All values below are estimates from a machine-learned model of what the named method would give, not calculations or measurements. Some random noise has been added.

At the ML-estimated r2SCAN level, the segregation energy for N at a site normally held by Ge at the interface between Zn and Ge(001) (remark: an idealized interface) is -1.6 eV.
Checked the ML-estimated r2SCAN minimum segregation energy (interface minus semiconductor interior, at the most favourable site) for interstitial F at the interface that Si(111) forms with Er5Si3 (remark: an idealized interface) and got -4.5 eV.
Going by ML-estimated HSE06, the pair binding energy (neutral charge states, negative if unbound) for the first-neighbour pair formed by Pd at an interstitial site and an interstitial Ta atom in Si (Fd-3m) should be 1.0 eV.
Next is the nearest-neighbour pair of one vanadium atom in place of a host Ca atom and a single H atom replacing F in fluorite CaF2, where ML-estimated HSE06 puts the neutral-pair binding energy at 4.0 eV.
ML-estimated r2SCAN puts the work of separation after relaxation for Ta(110) in contact with HfO2(001) (tetragonal zirconia structure) across an interface containing 5.2e14 P atoms per square centimetre (remark: not checked against measurements) at 0.8 J/m2.
Method: ML-estimated r2SCAN; property: segregation energy (dopant energy at the best interface site minus that inside the semiconductor); structure: substitutional Mg at the interface between NbCr2 and Si(111) (remark: an idealized interface); value: -3.01 eV.
Applied to Co at an interstitial site located at the SiGe(001)/amorphous La0.6Sc0.4O1.5 boundary (remark: an idealized interface; a learned potential made the glass), ML-estimated r2SCAN gives the interfacial segregation energy (energy at the preferred interface site, taking the semiconductor interior as zero) as -1.3 eV.
Based on ML-estimated r2SCAN, the relaxed separation energy per unit area for the Rh(001)/O-ended delafossite-type PdCoO2(0001) junction incorporating S at 0.91 monolayer coverage (remark: not checked against measurements) is estimated at 0.1 J/m2.
In the case of C on a host lattice site where Ti meets Si(110) (remark: an idealized interface), the interfacial dopant segregation energy from ML-estimated r2SCAN is about -3.3 eV.
The ML-estimated r2SCAN functional places the film-substrate work of separation (including relaxation, with the impurity remaining on the surface where it is more stable) for ZrO2(001) (tetragonal zirconia structure) covered first with Cl at 0.12 monolayer coverage and then with Ag(001) (remark: not checked against measurements) at 0.4 J/m².
Going by ML-estimated HSE06, the pair binding strength (energy by which the neutral pair lies below its separate neutral constituents) for Ge with the Ni interstitial sitting right next to La on the Ge sublattice should be 1.8 eV.
The ML-estimated HSE06 value of the pair binding energy for vanadium at an interstitial site adjacent to substitutional Se on the Si site in SiGe, ordered as zinc blende (the real alloy is random) (remark: all defects neutral) is 0.71 eV.
The ML-estimated HSE06 prediction for the complex binding energy (sum of the two neutral formation energies minus that of the neutral pair) of the first-neighbour pair formed by the H_i defect and a single Cd atom replacing Si in SiGe, ordered as zinc blende (the real alloy is random) is 1.80 eV.
